At the ML-r2SCAN with HSE06 band edges level, a Sb_Ge center in Ga2GeSe (I-42d, #122) (at the chemical potential limit most favorable to the defect) (remark: further charges may be stable) shows a formation energy with Fermi level at valence band top (charge -1) of 2.8 eV.
At the ML-r2SCAN+rVV10 and r2SCAN level, Nd2SeS2 (P-3m1, #164) shows a total infrared intensity of 2222 km/mol.
According to ML-r2SCAN with HSE06's shift, melt-quenched amorphous Nb25.9In2.4Hf1.2O70.6 (remark: a learned potential made the glass; this method failed a lab check) has a refractive index at 633 nm of 2.13.
At the ML-DFT (r2SCAN) level, WPd8 (I4/mmm) shows a resistivity times mean free path of 12 ×10⁻¹⁶ Ω m².